Estimates, from a fitted model

# ML-estimated fundamental gap [eV]; ML-estimated high-frequency dielectric constant; ML-estimated polycrystalline Young's modulus [gigapascals]
CuAsBaS3: 2.09, 6.1, 50
Al<sub>2</sub>Cd<sub>2</sub>Se<sub>3</sub>Te<sub>2</sub>: 2.36, 6.5, 47
Co<sub>3</sub>S<sub>3.8</sub>Se<sub>0.2</sub>: 0.44, 13.4, 140
InAs<sub>0.19</sub>Sb<sub>0.81</sub>: 0.12, 14.5, 58
BiMnV<sub>0.9</sub>Ni<sub>0.1</sub>O<sub>5</sub>: 1.80, 4.62, 79
Ga<sub>1.77</sub>Cu<sub>0.23</sub>S<sub>2.9</sub>: 2.58, 5.5, 69
YBa<sub>6</sub>Br<sub>9</sub>O<sub>3</sub>: 5.16, 3.28, 39
Sb5Br0.2I0.8O7: 2.67, 5.1, 47
KBiTe2: 0.58, 12.2, 40
FeCu<sub>2</sub>Sn<sub>0.63</sub>Ge<sub>0.37</sub>Se<sub>4</sub> (Ama2): 1.15, 11.6, 59
Bi<sub>0.05</sub>HgCo<sub>1.95</sub>Se<sub>3</sub>: 0.63, 14.8, 69
InAg<sub>2</sub>PS<sub>5</sub>: 2.49, 5.9, 40
Cu<sub>3</sub>SeS<sub>6</sub>: 1.51, 8.6, 63
Cu2Hg0.9Ni0.1GeS4: 1.39, 8.6, 75
GaSb<sub>0.47</sub>As<sub>0.53</sub>: 0.80, 12.9, 100
Ba<sub>0.24</sub>Pb<sub>2.76</sub>O<sub>4</sub>: 2.06, 5.7, 64
La3W(BrO2)3: 3.58, 4.47, 100
ZnErCsO<sub>3</sub>: 4.48, 3.53, 100
Cs<sub>3</sub>In<sub>0.36</sub>Sb<sub>2</sub>I<sub>8.64</sub>: 1.69, 6.1, 17
Cr<sub>5</sub>TlO<sub>8</sub>: 2.19, 5.7, 200
CrBaAs<sub>2</sub>O<sub>7</sub>: 2.73, 3.27, 76
Tl2CePd3O6: 1.10, 8.5, 90
RbLi0.94Ag0.06O: 2.73, 2.92, 33
Cu<sub>2</sub>ZnSn<sub>0.49</sub>Ge<sub>0.51</sub>S<sub>4</sub> (I-4): 1.76, 7.1, 80